Machine-learning estimates

Li2HPO3·H2O (#14)
functional: ML-r2SCAN+rVV10
hole mass: 11 m_e

melt-quenched amorphous Al2O3-ZrO2-SiO2 (molar ratio 60:22.4:17.6)
functional: ML-DFT (r2SCAN)
remark: a learned potential made the glass
static dielectric constant: 10

CaLaAl3O7 (#4)
functional: ML-DFT (r2SCAN)
electronic permittivity by r2SCAN: 3.1

TlErS2 (0001)/K2HgO2 (001) interface
functional: ML-r2SCAN+rVV10 with HSE06 band edges
remark: 4f levels left out
valence offset (film less substrate): 1.3 eV

amorphous Ti75N25 at 2.443 g/cm³
functional: ML-r2SCAN+rVV10
remark: a learned potential made the glass
formation energy: -0.8 eV/atom

ZrSi2Mo2N6 (#156)
functional: ML-DFT (r2SCAN)
estimated band gap: 0.6 eV

Nb2Se3 on top of Si (001), with segregated Au
functional: ML-r2SCAN with HSE06 band edges
remark: this method failed a lab check
electron barrier: 0.5 eV

CaInAlO4 (#63)
functional: ML-DFT (r2SCAN)
formation energy: -2.7 eV/atom

Ga2GeSe2 (#156)
functional: ML-r2SCAN+rVV10
mean lattice thermal conductivity with one isotope of each element at 300 K by the Boltzmann equation in r2SCAN: 14 W/(m K)

Cu3La/HfSiO4
functional: ML-DFT (r2SCAN)
remark: a learned potential made the glass; this method failed a lab check
effective work function: 3.7 eV

Pm-3m PrCd(111) on Fm-3m MgO(100), fit 2
functional: ML-r2SCAN+rVV10
remark: this method failed a lab check
work of separation: 0.7 J/m²

ScPt3 on top of Ge (110)
functional: ML-r2SCAN with HSE06 band edges
remark: this method failed a lab check
electron barrier: 0.6 eV

SrAl2S4 (P21/c)
functional: ML-DFT (r2SCAN)
mean lattice thermal conductivity with one isotope of each element at 300 K by the Boltzmann equation in r2SCAN: 1.2 W/(m K)

Sr7Ag8Sn(SbO4)8 (#1)
functional: ML-hybrid DFT (HSE06)
estimated band gap: 1.5 eV

Sc5Sn3 on top of 6H-SiC (0001)
functional: ML-r2SCAN with HSE06 band edges
remark: this method failed a lab check
electron barrier: 0.9 eV

interface of SrSn0.75Ti0.25O3 with PbTiO3 on a (001) SrSn0.75Ti0.25O3 substrate
functional: an ML model of a dielectric-dependent hybrid + SOC
remark: this method failed a lab check
electron barrier from the first layer into the second: -1.3 eV